Machine-learning estimates, not calculations

## α-GaN, complex of substitutional Cl on the N sublattice and a Ga_i interstitial
ML-estimated HSE06 results
energy released by the reaction Cl_N(+2) + Ga_i(+3) → Cl_N–Ga_i(+5): -2.38 eV

## sapphire (Al2O3), Cl_O-O_i complex
ML-HSE06 results
pair binding energy at total charge -1: 1.58 eV

## bixbyite In2O3 (Ia-3), complex of substitutional B on the In sublattice and Ti at an In site
ML-predicted HSE06 results
remark: shallow levels aren't counted
+2/+1 level, VBM-referenced: 0.48 eV

## diamond-cubic Ge (Fd-3m), Si_Ge-Cu_i complex
surrogate HSE06 results
binding energy (positive if they attract) (between neutral defects): 0.04 eV

## Ga2O3, In on interstitial sites [+1], β-phase
ML-r2SCAN results
long-range migration barrier: 0.98 eV

## rutile GeO2 (P42/mnm), Al on Ge's site next to C on O's site
surrogate HSE06 results
remark: shallow levels aren't counted
charge transition level (-1/-2) below the conduction band minimum: 0.76 eV

## zinc-blende GaP (F-43m), Se on P's site next to interstitial H
surrogate HSE06 results
charge-neutral pair binding energy: 2.08 eV

## cubic BN, Hf_B substitutional defect paired with the C-on-B substitution at nearest-neighbour distance
surrogate HSE06 results
fixed-charge binding energy (q = +2): -0.4 eV

## wurtzite BeO (P63mc), As on the O site next to a N atom at an interstitial site
surrogate HSE06 results
binding energy associated with As_O(+2) + N_i(+2) → As_O–N_i(+4): 0.07 eV

## hafnon, HfSiO4, substitutional Ag on the Si sublattice paired with a B atom occupying a Hf site
estimated HSE06 results
remark: shallow levels aren't counted
E(-2/-3) − E_VBM: 2.7 eV

## diamond cubic Si (Fd-3m), Pt on the Si sublattice in the first coordination shell of Cr at an interstitial site
surrogate HSE06 results
Fermi-level-dependent binding energy at mid-gap: 1.05 eV

## SiGe, Ni on interstitial sites carrying total charge 0, ordered zinc-blende
surrogate r2SCAN results
migration energy: 0.42 eV

## monoclinic HfO2, B on Hf's site next to Nb on Hf's site
surrogate HSE06 results
pair binding energy (B_Hf(0) + Nb_Hf(+1) → B_Hf–Nb_Hf(+1)): 0.35 eV

## Si2N2O (Cmc21), interstitial Mn beside Zn substituting for Si
ML-predicted HSE06 results
remark: shallow levels aren't counted
+1/0 level below the conduction band minimum: 4.89 eV

## wurtzite AlN (P63mc), complex of Zn on the Al sublattice and one Fe atom in place of a host Al atom at nearest-neighbour separation
surrogate HSE06 results
defect-pair binding energy for Fe_Al(0) + Zn_Al(-1) → Fe_Al–Zn_Al(-1): 0.09 eV

## HfZrO4 (Pc), Sr_Hf substitution beside Ge in place of one Zr atom, an ordered alloy
ML-estimated HSE06 results
binding energy of the pair in charge state 0: 1.02 eV

## zinc-blende GaAs, Re_Ga-Sn_Ga complex
surrogate HSE06 results
binding energy (positive if they attract) (Fermi level at the conduction band's bottom): 0.3 eV

## La2O3, Zr on interstitial sites carrying total charge +4, hexagonal
ML-r2SCAN results
rate-limiting migration barrier: 1.68 eV

## zinc-blende AlAs, C on As's site next to Ga on Al's site
surrogate HSE06 results
binding energy of the neutral pair: -0.02 eV

## 4H-SiC (P63mc), substitutional Cd on the Si site directly beside interstitial C
ML-estimated HSE06 results
remark: shallow levels aren't counted
-1/-2 charge-state transition energy above the VBM: 2.62 eV

## wurtzite ZnO (P63mc), Ga on Zn's site next to O on Zn's site
estimated HSE06 results
fixed-charge binding energy for Ga_Zn(+1) + O_Zn(-1) → Ga_Zn–O_Zn(0): 0.88 eV

## zinc-blende ZnTe, As on interstitial sites carrying total charge -1
ML-estimated r2SCAN results
migration energy: 0.59 eV

## rhombohedral LaAlO3, Be on Al's site next to a vacancy of La
ML-HSE06 results
remark: shallow levels aren't counted
location of ε(-1/-2) above the valence band edge: 0.85 eV

## ZrO2, W atom at an interstitial site with charge +3, monoclinic
ML-r2SCAN results
diffusion barrier: 2.65 eV